Approximate values from a learned model.

Fe21Re2B6 (No. 225); ML-r2SCAN meta-GGA; unscreened plasma energy of free electrons 2.7 eV
BiFeNbO6 (P42nm); ML-r2SCAN meta-GGA; unscreened plasma energy of free electrons 1.3 eV